Surrogate-model predictions for materials that may not exist

monoclinic NaLiP2Mo2O12 in No. 8 was studied in ML-DFT-HSE06, where its predicted VBM–CBM gap equals 3.91 eV.
monoclinic CoRh2Hg8 in No. 12 was studied in ML-DFT-HSE06, where its predicted VBM–CBM gap equals 0.00 eV.
Within ML-DFT-HSE06, hexagonal TmNiZn in No. 186 (remark: 4f levels left out) is found to have a predicted VBM–CBM gap of 0.00 eV.
triclinic Zr2Te4O11Cl2 in No. 2 was studied in ML-DFT-HSE06, where its predicted VBM–CBM gap equals 4.34 eV.
Within ML-HSE06 with spin-orbit coupling, TiSiTe2S2 in P21/c is found to have a predicted VBM–CBM gap of 0.56 eV.
Sr2GeO3 in P21/c was studied in ML-evGW0, where its predicted VBM–CBM gap equals 4.95 eV.
BiInMoO6 in Pnnm was studied in ML-DFT-HSE06, where its predicted VBM–CBM gap equals 2.93 eV.
Within ML-DFT-HSE06, CaZnF4 in I41/a is found to have a predicted VBM–CBM gap of 7.77 eV.
Within ML-HSEsol, triclinic BiReO5 in No. 2 is found to have a predicted VBM–CBM gap of 3.51 eV.
(H3O)2ZrF6 in C2/c was studied in ML-DFT-HSE06, where its predicted VBM–CBM gap equals 8.78 eV.
Within ML-DD-r2SCANH with spin-orbit coupling, monoclinic Be7CuO12 in No. 5 is found to have a predicted VBM–CBM gap of 2.59 eV.
Within ML-GW (G0W0@r2SCAN), InCu2O4 in C2/c is found to have a predicted VBM–CBM gap of 0.90 eV.
Within ML-DFT-HSE06, rhombohedral Np2PoP2S in No. 160 is found to have a predicted VBM–CBM gap of 0.25 eV.
Within ML-DFT-HSE06, orthorhombic BaCaAuP in No. 63 is found to have a predicted VBM–CBM gap of 0.32 eV.
tetragonal SrLi3TlRh2O8 in No. 82 was studied in ML-DFT-HSE06, where its predicted VBM–CBM gap equals 1.04 eV.
trigonal SrAgAlF6 in No. 163 was studied in ML-DFT-HSE06, where its predicted VBM–CBM gap equals 5.04 eV.